Task: estimate the ML-r2SCAN with HSE06 band edges result for the Cl$_\text{O}$ defect in CCuNO in P6$_3$mc (remark: further charges may be stable).
Answer: transition level above valence band (0/-1) 1.18 eV